- HfZr7CoSn2 [P-4m2]: ML-r2SCAN meta-GGA volume dependence of the magnetic moment, ∂ln m/∂ln V 4.56
- V6RhAs [Pm-3]: ML-r2SCAN meta-GGA volume dependence of the magnetic moment, ∂ln m/∂ln V 8.70
- Y6Ru2Rh [P-1]: ML-r2SCAN meta-GGA volume dependence of the magnetic moment, ∂ln m/∂ln V 2.25
- Mn3Sb4 [C2/m]: ML-r2SCAN meta-GGA volume dependence of the magnetic moment, ∂ln m/∂ln V 0.72
- Hf4Ru3C5 [C2/m]: ML-r2SCAN meta-GGA volume dependence of the magnetic moment, ∂ln m/∂ln V 4.71
- Ir3Ru [P-6m2]: ML-r2SCAN meta-GGA volume dependence of the magnetic moment, ∂ln m/∂ln V 7.41
- Sr3TbPa3Cr10Ge3O36 [P-1]: ML-r2SCAN+U (remark: 4f moments left out) volume dependence of the magnetic moment, ∂ln m/∂ln V 0.31
- Mg6IrTe2 [Pmc21]: ML-r2SCAN meta-GGA volume dependence of the magnetic moment, ∂ln m/∂ln V 0.77
- LaCoNiGe2 [I-4m2]: ML-r2SCAN meta-GGA volume dependence of the magnetic moment, ∂ln m/∂ln V 0.69
- Sr4NiF10 [I4/m]: ML-r2SCAN+U volume dependence of the magnetic moment, ∂ln m/∂ln V -0.04
- AlSi2NbCo8 [R3m]: ML-r2SCAN meta-GGA volume dependence of the magnetic moment, ∂ln m/∂ln V 1.43
- VAl2Ni9 [P4/mmm]: ML-r2SCAN meta-GGA volume dependence of the magnetic moment, ∂ln m/∂ln V 2.11
- Sr2ZnMoO6 [P21/m]: ML-r2SCAN+U volume dependence of the magnetic moment, ∂ln m/∂ln V 0.29
- Na2MnO3 [C2/m]: ML-r2SCAN+U volume dependence of the magnetic moment, ∂ln m/∂ln V 0.33
- Y6NiGa2 [P-62m]: ML-r2SCAN meta-GGA volume dependence of the magnetic moment, ∂ln m/∂ln V 0.01
- Mn2NiSn [F-43m]: ML-r2SCAN meta-GGA volume dependence of the magnetic moment, ∂ln m/∂ln V 0.65